Machine-learning estimates for known or invented materials

[an ML model of the study of adsorption in HSE06+D4 (starting from r2SCAN's structures)] Rh3CuZn4 intermetallic (I4/mmm), (101) surface: HSE06-D4 E_ad of H = -0.72 eV